- CsSnBi in #186: ML-HSE06 predicted min. direct gap 0.40 eV
- MgMnTi2O6 in R-3: ML-r2SCAN+U predicted min. direct gap 2.66 eV
- Ca3MgGe2O8 in #26: ML-r2SCAN+U predicted min. direct gap 4.16 eV
- Sr3YAsS3 in P4/mmm: ML-HSE06 predicted min. direct gap 1.06 eV
- ZnBi2SnO6 in Cm: ML-r2SCAN+rVV10 predicted min. direct gap 2.79 eV
- MgTiMoO6 in P3: ML-r²SCAN predicted min. direct gap 3.04 eV
- (CH4)2V(CH3)I5 in #62: ML-HSE06 predicted min. direct gap 3.32 eV
- B14H13BrN2PdS in #2: ML-r2SCAN+rVV10 predicted min. direct gap 2.27 eV
- Fe6V4O19 in #162: ML-r²SCAN predicted min. direct gap 1.52 eV
- Cs3Fe2H9 in P63/mmc: ML-r²SCAN predicted min. direct gap 0.92 eV
- SrAu2Se2 in #141: ML-HSE06 predicted min. direct gap 2.38 eV
- NpTaSbTeO12 in #33: ML-HSE06 predicted min. direct gap 3.15 eV